Estimates, from a fitted model

Columns: ML-estimated characteristic Debye temperature [K]; ML-estimated bulk modulus [gigapascals]; ML-estimated hardness [GPa]; ML-estimated thermal conductivity [W/(m K)]
Ag2AlBr6Cs | 112, 12.7, 0.81, 0.238
Hf0.78Ta0.22 | 155, 108, 2.51, 15.6
TaRhSi0.75P0.25 | 354, 247, 11.2, 5.6
Sn0.9Sb0.1Au | 153, 79, 2.09, 26.5
Pd0.06Rh0.94 [Fm-3m, cubic] | 464, 261, 1.23, 106
Sn2AlC | 290, 81, 3.56, 26.5
Li2Bi3Br9Cl2 | 134, 20.4, 0.55, 0.384
Ba2Mn3TlS6 | 222, 42.3, 1.84, 1.09